- Ca3Y2O6 in I4/mmm, (103) surface, from the bulk band edges: ML-hybrid DFT (HSE06) ionization energy 4.39 eV
- Li₃Ni₂K₄ in P3̄m1, trigonal: ML-r2SCAN, quasi-harmonic to first order mean linear thermal expansion coefficient at room temperature from r2SCAN 31.1 10⁻⁶/K
- Sr₂Ti₂Be₆Bi₂O₁₅ in P1̄, triclinic: ML-DFT (r2SCAN) estimated band gap E_g 3.53 eV
- BaCaGe₂O₆ in C2/c, monoclinic: ML-DFT (r2SCAN) hole mass 4.1 m_e
- AlAs2O6 in P63, neutral O vacancy, O-rich: ML-DFT (r2SCAN) defect formation enthalpy ΔH_f 2.30 eV
- amorphous Ge33Si22S45: ML-r2SCAN+D3 (remark: a learned potential made the glass) estimated energy gap excluding band tails 1.70 eV
- Nb₆CrRu₅ in Cmmm, orthorhombic: ML-DFT (r2SCAN) average linear thermal expansion coefficient at room temperature 7.0 10⁻⁶/K
- TaSe₂/1L-PbI₂: ML-r2SCAN+rVV10 with HSE06 band edges (remark: this method failed a lab check) n-type Schottky barrier 1.36 eV
- SrO (strontium monoxide) in P4/nmm, tetragonal, La atom occupying a Sr lattice site: ML-hybrid DFT (HSE06) (remark: further charges may be stable) charge-state transition level (+1/0) referenced to the VBM 4.56 eV
- Ra2PbTiO6 in Fm-3m, (221) surface, from the bulk band edges: ML-DFT (r2SCAN) ionization energy 5.44 eV
- MnFe₂(PO₄)₃(1 0 1) surface in Pm, monoclinic: ML-r2SCAN+U ionization energy 7.67 eV
- junction between Ge₀.₈₇₅Si₀.₁₂₅ and Mg₀.₈₇₅Cd₀.₁₂₅S grown on GaAs₀.₅P₀.₅(001): ML-HSE06 + spin-orbit coupling (remark: this method failed a lab check) VBO (Si₀.₁₂₅Ge₀.₈₇₅ relative to Cd₀.₁₂₅Mg₀.₈₇₅S) 2.54 eV
- Y₆TiPoO₁₃(0 0 1) surface in C2/m, monoclinic: an ML model of the study of adsorption in HSE06 (starting from r2SCAN's structures) energy of adsorption of H₂O from the Heyd–Scuseria–Ernzerhof (HSE06) functional -0.89 eV
- CrNi₂Ir₂ in Immm, orthorhombic: ML-DFT (r2SCAN) plasma energy 4.41 eV
- TlCsSe(1 1 2) surface in P4/nmm, tetragonal: ML-r2SCAN+rVV10 ionization energy 3.43 eV
- ordered Mg₀.₂₅Zn₀.₇₅O in Cm, monoclinic, Co atom occupying a Zn lattice site: ML-r2SCAN with HSE06 band edges (remark: further charges may be stable) charge-state transition level (+1/0) referenced to the VBM 1.37 eV
- ordered Sn₀.₅Ge₀.₅Ag in P6₃mc, hexagonal: ML-r2SCAN+rVV10 shear modulus of elasticity 18.8 GPa
- Sr₃La₃Zn₂Cu₂Rh₁₄ in P4/nmm, tetragonal: ML-DFT (r2SCAN) bulk elastic modulus 112 GPa
- BaSrY16Si8S6 in P3m1: ML-DFT (r2SCAN) bulk elastic modulus 70 GPa
- TlFeF₃ in Pnma, orthorhombic: ML-hybrid DFT (HSE06) high-frequency dielectric constant ε_∞ 3.13
- W(111)/1L-WSi₂N₄: ML-r2SCAN+rVV10 unrelaxed W_sep 0.48 J m⁻²
- AgCuMnSiTe₄ in I4̄, tetragonal: ML-r2SCAN+rVV10 hole mass 0.71 m_e
- ZrTi₆N₇ in R3̄, rhombohedral: ML-DFT (r2SCAN) bulk resistivity at room temperature 25.6 micro-ohm cm
- Ni₄Mn₂O₇ in Cmce, orthorhombic: ML-hybrid DFT (HSE06) high-frequency dielectric constant ε_∞ 5.31